Estimates for ideal, clean interfaces

Calculations on β-WP2(010) covered by tetragonal W5Si3(100) with surrogate r²SCAN+rVV10 yield an ideal work of separation of 2.4 J/m^2.

Calculations on cubic InP(100) covered by cubic Ag3PO4(100) with surrogate r²SCAN+rVV10 yield an ideal work of separation of 1.4 J/m^2.

Calculations on orthorhombic InPO4(001) covered by orthorhombic Pd3B(001) with surrogate r²SCAN+rVV10 (remark: this method failed a lab check: work of separation) yield an ideal work of separation of 1.9 J/m^2.

Calculations on cubic YPt3(110) covered by cubic LaCd(110) with surrogate r²SCAN+rVV10 yield an ideal work of separation of 4.3 J/m^2.

Calculations on cubic MgPd(110) covered by NaTl-type LiGa(100) with surrogate r²SCAN+rVV10 yield an ideal work of separation of 1.9 J/m^2.

Calculations on orthorhombic HfSi(001) covered by tetragonal WSi2(110) with surrogate r²SCAN+rVV10 yield an ideal work of separation of 3.1 J/m^2.

Calculations on P42/mnm ZnF2(100) on Fm-3m Li2S(110) with surrogate r²SCAN+rVV10 yield an ideal work of separation of 1.3 J/m^2.

With surrogate r²SCAN+rVV10, we obtain for Cu3Au(111) bonded to ZrSi2(001) (C49 structure) (remark: this method has passed no lab check, and failed one on pairs that react) an ideal work of separation of 2.7 J/m^2.

Calculations on fcc Co(100) covered by MAX-phase V2GaC(0001) with surrogate r²SCAN+rVV10 yield an ideal work of separation of 5.6 J/m^2.

Calculations on Al3Sc(111) bonded to O-terminated PdCoO2(0001) (delafossite structure) with surrogate r²SCAN+rVV10 (remark: this method has passed no lab check, and failed one on pairs that react) yield an ideal work of separation of 4.5 J/m^2.

With surrogate r²SCAN+rVV10, we obtain for orthorhombic CaZrO3(010) covered by tetragonal BaSrTi2O6(110) [perovskite (100)] an ideal work of separation of 3 J/m^2.

With surrogate r²SCAN+rVV10, we obtain for CrB-type NiB(010) covered by tetragonal W2B(101) an ideal work of separation of 4.6 J/m^2.

With surrogate r²SCAN+rVV10, we obtain for Fd-3m PrPt2(111) on Fddd TiSi2(001) an ideal work of separation of 3.2 J/m^2.

Calculations on α-V3S(100) covered by B2 TiTc(110) with surrogate r²SCAN+rVV10 yield an ideal work of separation of 4.4 J/m^2.

Calculations on orthorhombic Ba2ZnBi2(110) covered by tetragonal AgAlSe2(101) with surrogate r²SCAN+rVV10 yield an ideal work of separation of 0.7 J/m^2.

With surrogate r²SCAN+rVV10, we obtain for monoclinic La2Si2O7(001) covered by cubic ScPt3(100) (remark: this method failed a lab check: work of separation) an ideal work of separation of 1.4 J/m^2.

With surrogate r²SCAN+rVV10, we obtain for R-3m RbTbSe2(11-20) on Fm-3m CaS(100) an ideal work of separation of 0.5 J/m^2.

With surrogate r²SCAN+rVV10, we obtain for monoclinic TaSe3(001) covered by β-Mn-type Mo3Al2C(110) an ideal work of separation of 1.9 J/m^2.

Calculations on tetragonal PrOI(001) covered by orthorhombic Sr2Nb2O7(010) with surrogate r²SCAN+rVV10 yield an ideal work of separation of 0.3 J/m^2.

With surrogate r²SCAN+rVV10, we obtain for rhombohedral Ca2AsI(10-14) covered by cubic YNiBi(100) an ideal work of separation of 1.5 J/m^2.

Calculations on cubic PtAl(110) covered by bcc Ta(110) with surrogate r²SCAN+rVV10 yield an ideal work of separation of 4.1 J/m^2.

With surrogate r²SCAN+rVV10, we obtain for La(001) bonded to N-terminated TaN(0001) (tungsten carbide structure) (remark: this method has passed no lab check, and failed one on pairs that react) an ideal work of separation of 5.3 J/m^2.

With surrogate r²SCAN+rVV10, we obtain for Fm-3m Yb(100) on C2/m Ga2O3(100) (remark: this method failed a lab check: work of separation) an ideal work of separation of 1.4 J/m^2.

Calculations on C15 YRh2(110) covered by cubic Ti2C(110) with surrogate r²SCAN+rVV10 yield an ideal work of separation of 4.2 J/m^2.